Crystal	Symmetry	System	Functional	Remark	Result
KSbO3/CaHfxTi1−xO3 (x = 0.5) heterojunction on a (001) Sr0.5Ca0.5TiO3 substrate	-	-	an ML model of a dielectric-dependent hybrid + spin-orbit coupling	this method failed a lab check	hole barrier from the first layer into the second -0.5 eV
AgTlSbBr5	C2/c	(11-2) facet	ML-r2SCAN+rVV10	-	ionization potential 6.2 eV
BaNa2Si2O6	P21	-	ML-r²SCAN	-	electronic permittivity 2.6
Zn4Ni5Mo	P4/mmm	neutral nickel vacancy (VNi), Ni-rich	ML-r²SCAN	-	formation energy 1.1 eV
AlZn2O2Br	R-3m	-	ML-r²SCAN	-	bulk modulus 48 GPa
CaSiP2	I-42d	antisite phosphorus on the calcium sublattice (PCa), in the growth that favours it most	ML-r2SCAN+rVV10 with HSE06 band edges	further charges may be stable	formation energy with Fermi level in mid gap 1.5 eV
Hf4AlAs3	P63/mmc	(20-21) facet	ML-r²SCAN	-	work function 3.8 eV
GaRhFeTa	F-43m	-	ML-r²SCAN	without LO-TO splitting	highest zone-center phonon 242 cm-1
barite (barium sulphate)	-	-	ML-HSE06	-	electronic permittivity 2.6
Ho2TeS2	P-3m1	temperature: 300	ML-r2SCAN+rVV10	-	mean lattice thermal conductivity with one isotope of each element at 300 K by the Boltzmann equation in r2SCAN 4 W/(m K)
BSeF	R3m	(11-20) surface	ML-r2SCAN+rVV10	-	ionization potential 6.4 eV
MnBiO4	P2/c	-	ML-r2SCAN+U	-	hole mass 2.6 m_e
MnWTa4	P4/mmm	-	ML-r²SCAN	-	plasma frequency 6.0 eV
HfH2CBrO2	P21/m	(101) facet, from the bulk band edges	ML-HSE06	-	ionization potential 7.9 eV
Ir(111)/1L-Bi2Te3 contact	-	-	ML-r2SCAN+rVV10	-	unrelaxed work of separation 1.6 J/m²
YSi/AlP(001) metal-semiconductor junction	-	-	ML-r²SCAN	-	interface energy -0.1 J/m²